Estimates for ideal, clean interfaces

## I4/mmm Rb2CaH4(001) on F-43m AlSb(100)
ML-predicted r2SCAN+rVV10 results
work of separation: 0.6 J m⁻²

## hexagonal Nb2GaC(0001)/orthorhombic Bi2O2S(110) junction
ML-predicted r2SCAN+rVV10 results
remark: this method failed a lab check: work of separation
work of separation: 3.1 J m⁻²

## antiperovskite Ti3AlC(100)/rhombohedral KTbS2(10-14) junction
ML-predicted r2SCAN+rVV10 results
remark: this method failed a lab check: work of separation
work of separation: 1.9 J m⁻²

## TiSi2(021) [Cmcm]/cubic LuRh2(110) junction
ML-predicted r2SCAN+rVV10 results
work of separation: 4.3 J m⁻²

## P63/mmc Nb2AlC(0001) on R-3m AgScO2(0001)
ML-predicted r2SCAN+rVV10 results
remark: this method failed a lab check: work of separation
work of separation: 2.5 J m⁻²

## Fm-3m PmPo(100) on Pm-3m TaIr3(100)
ML-predicted r2SCAN+rVV10 results
work of separation: 3 J m⁻²

## Mg(0001)/Hf-terminated SrHfO3(010) (orthorhombic perovskite structure) interface
ML-predicted r2SCAN+rVV10 results
remark: this method failed a lab check: a work of adhesion's change between two substrates
work of separation: 0.8 J m⁻²

## fluorite-type DyH2(110)/cubic LaZn(100) junction
ML-predicted r2SCAN+rVV10 results
work of separation: 1.5 J m⁻²

## B2 VTc(110)/tetragonal CuInSe2(101) junction
ML-predicted r2SCAN+rVV10 results
remark: this method failed a lab check: work of separation
work of separation: 2.3 J m⁻²

## V(110)/LiYF4(101) (scheelite structure) interface
ML-predicted r2SCAN+rVV10 results
remark: this method failed a lab check: a work of adhesion's change between two substrates
work of separation: 0.8 J m⁻²

## Ce(001)/CaF2(110) (fluorite structure) interface
ML-predicted r2SCAN+rVV10 results
remark: this method failed a lab check: a work of adhesion's change between two substrates
work of separation: 0.8 J m⁻²

## trigonal CaZn2P2(10-11)/rhombohedral NaInS2(10-14) junction
ML-predicted r2SCAN+rVV10 results
work of separation: 0.8 J m⁻²

## Pnma Co2Si(001) on P4/nmm ZrSiS(001)
ML-predicted r2SCAN+rVV10 results
work of separation: 1.5 J m⁻²

## hexagonal SrAg5(10-10)/orthorhombic InVO4(010) junction
ML-predicted r2SCAN+rVV10 results
remark: this method failed a lab check: work of separation
work of separation: 2 J m⁻²

## cubic Pd3Sn(110)/tetragonal InGaAs2(001) [zincblende (100)] junction
ML-predicted r2SCAN+rVV10 results
remark: this method failed a lab check: work of separation
work of separation: 2 J m⁻²

## cubic Ag2O(100)/cubic RbBr(100) junction
ML-predicted r2SCAN+rVV10 results
work of separation: 0.8 J m⁻²

## P63/mmc Hf3Al3C5(0001) on Cmcm VB(001)
ML-predicted r2SCAN+rVV10 results
work of separation: 3.9 J m⁻²

## orthorhombic Y3Ge5(011)/L12 HfIr3(100) junction
ML-predicted r2SCAN+rVV10 results
work of separation: 4.7 J m⁻²

## cubic PrN(100)/cubic Bi2Sn2O7(110) junction
ML-predicted r2SCAN+rVV10 results
work of separation: 1.2 J m⁻²

## Fm-3m HfO2(111) on P63/mmc InSe(0001)
ML-predicted r2SCAN+rVV10 results
work of separation: 0.2 J m⁻²

## trigonal CaMg2Sb2(0001)/tetragonal BaTiO3(110) junction
ML-predicted r2SCAN+rVV10 results
work of separation: 1.1 J m⁻²

## rock-salt TbAs(100)/cubic BaO(100) junction
ML-predicted r2SCAN+rVV10 results
remark: this method failed a lab check: work of separation
work of separation: 0.6 J m⁻²

## orthorhombic Pd3S(001)/monoclinic Pd5B2(100) junction
ML-predicted r2SCAN+rVV10 results
work of separation: 2.9 J m⁻²

## bcc Nb(110)/monoclinic Ni3Sn4(100) junction
ML-predicted r2SCAN+rVV10 results
work of separation: 3.4 J m⁻²